{"compound": "melt-quenched amorphous Se-Sb-Te-As (17 at.% Sb, 7 at.% Te and 5 at.% As, balance Se)", "method": "ML-r2SCAN with HSE06's shift", "remark": "a learned potential made the glass; this method failed a lab check", "predicted optical gap E_opt from Tauc extrapolation [eV]": 1.13}
{"compound": "Na₂B₂S₅ (010)", "space_group": "No. 62", "system": "from the bulk band edges", "method": "ML-r2SCAN+rVV10", "E_vac − E_VBM [eV]": 5.55}
{"compound": "body-centered cubic Na (110) on a trirutile MgSb₂O₆ (100) substrate", "method": "ML-r2SCAN+rVV10 with HSE06 band edges", "remark": "this method failed a lab check", "electron Schottky barrier [eV]": -0.25}
{"compound": "junction between InAlP (In fraction 0.875) and CdSTe (Te fraction 0.125) on a (001) Zn₀.₃₇₅Cd₀.₆₂₅Se substrate", "method": "ML-HSE06 + spin-orbit coupling", "remark": "this method failed a lab check", "CBO (CdS₀.₈₇₅Te₀.₁₂₅ relative to In₀.₈₇₅Al₀.₁₂₅P) [eV]": -0.36}